Estimated by a model fitted to DFT

ML-predicted hybrid DFT (HSE06) gives the Ta-Mn pair (Ta(Al)–Mn(Al)) in wurtzite aluminium nitride in P63mc, hexagonal (remark: shallow levels aren't counted) a donor level (+/0) above Ev of 3.92 eV.

ML-hybrid DFT (HSE06) predicts that the P-As pair (P(O)–As(Ga)) in β-gallium sesquioxide in C2/m, monoclinic (remark: shallow levels aren't counted) has a transition level (7+/5+) above Ev of 0.91 eV.

surrogate hybrid DFT (HSE06) predicts that vanadium at an interstitial site neighboring C on the Ge site in rutile germanium(IV) oxide (remark: shallow levels aren't counted) has a donor level (+/0) above Ev of 3.32 eV.

estimated hybrid DFT (HSE06) gives the Be-vacancy pair (Be(i)–V(Ga)) in wurtzite gallium mononitride in P63mc, hexagonal (remark: shallow levels aren't counted) a donor level (+/0) above Ev of 0.61 eV.

ML-predicted hybrid DFT (HSE06) predicts that La on Al's site next to P on Al's site in alpha-Al2O3 in R-3c (remark: shallow levels aren't counted) has a transition level (2+/0) above Ev of 4.85 eV.

ML-estimated hybrid DFT (HSE06) predicts that vanadium at an interstitial site neighboring C on the As site in zinc-blende gallium monoarsenide (remark: shallow levels aren't counted) has a donor level (+/0) above Ev of 0.76 eV.

surrogate hybrid DFT (HSE06) gives the K-C pair (K(i)–C(i)) in alpha-quartz silicon(IV) oxide in P3221, trigonal (remark: shallow levels aren't counted) an acceptor level (0/-) above Ev of 4.43 eV.

ML-hybrid DFT (HSE06) gives Sn on Hf's site next to W on Hf's site in HfO2 in Pca21 (remark: shallow levels aren't counted) a transition level (0/2-) above Ev of 4.64 eV.

ML-hybrid DFT (HSE06) predicts that the Na-Be pair (Na(i)–Be(Hf)) in ordered Hf0.5Zr0.5O2 in Pc, monoclinic (alloy with ordered site occupancy) (remark: shallow levels aren't counted) has a transition level (+/-) above Ev of 1.11 eV.

surrogate hybrid DFT (HSE06) gives the Cr-Sn pair (Cr(i)–Sn(B)) in zinc-blende boron nitride (remark: shallow levels aren't counted) an acceptor level (0/-) above Ev of 5.46 eV.

ML-hybrid DFT (HSE06) gives the Si-Si pair (Si(Sn)–Si(Sn)) in rutile tin(IV) oxide (remark: shallow levels aren't counted) a double donor level (2+/+) above Ev of 0.3 eV.

ML-estimated hybrid DFT (HSE06) gives the Cr-F pair (Cr(i)–F(O)) in magnesium monoxide (MgO) in Fm-3m, cubic (remark: shallow levels aren't counted) a donor level (+/0) above Ev of 6.26 eV.